Machine-learning estimates, not calculations

When a cubic LaRh2(100)/hexagonal ZnO(11-20) stack is calculated with ML-r2SCAN+rVV10 (remark: this method failed a lab check: work of separation), the work of separation is 2.14 J/m².